Estimates, from a fitted model

# ML-estimated formation enthalpy [eV per atom]; ML-estimated thermal conductivity κ [W m⁻¹ K⁻¹]; ML-estimated Debye θ [kelvins]
Cd2Ga4Fe3Pb6O23 = -1.5 2.5 354
CsVN2 = -0.8 5.9 310
LiTm2GaH10 = -0.37 2.7 428
TiMn2Ge = -0.46 10 461
K2Na2CrO5 = -1.9 1.7 322
Al3Os = -0.48 10 436
La(HSe)3 = -0.9 1.5 198
CdPt = -0.38 160 232
K3MgO2 = -1.6 2.4 298
K2NaNdCl6 = -2.4 0.9 210
Ge2Rh3 = -0.54 8 330
Hf3Mn2Al6 [Pmmn] = -0.42 11 388
SmO2 = -3.3 5.0 418
Sn17Al12 = -0.02 23 249
La4Ca6S3O15 = -3.1 2.2 400
K4YFeSiO7 = -2.6 1.8 389